1. Mg-Al-Si-O glass (cation ratio Mg:Al:Si = 59:22:19): ML-DFT-r2SCAN (remark: a learned potential made the glass) formation energy -2.94 eV/atom
2. antifluorite Mg2Si(110)/cubic GaP(110) stack: ML-r²SCAN+rVV10 with HSE06 band edges valence offset (film less substrate) 0.68 eV
3. Au2InGa (P21/m), (11-2) surface: ML-r²SCAN+rVV10 work function 4.45 eV
4. InSnICl2 (P1): ML-r²SCAN+rVV10 mean electron effective mass 0.66 m_e
5. interface between Ir(001) and C(001) (diamond type): ML-r²SCAN+rVV10 (remark: this method failed a lab check) work of separation 4.55 J/m²
6. Au(110)/Bi2Te3 monolayer junction: ML-r²SCAN+rVV10 with HSE06 band edges (remark: this method failed a lab check) electron barrier -0.67 eV
7. Al-Na-O glass (cation ratio Al:Na = 64:36): ML-r²SCAN+rVV10 (remark: a learned potential made the glass) density 2.67 g/cm³
8. AlF3 (Cmcm), interstitial H: ML-r²SCAN with HSE06 band edges (remark: further charges may be stable) transition level above valence band (0/-1) 7.55 eV